Learned estimates of DFT results (not calculations)

[ML-r2SCAN meta-GGA] BaCu6Al12 in R-3m: formation energy = -0.19 eV per atom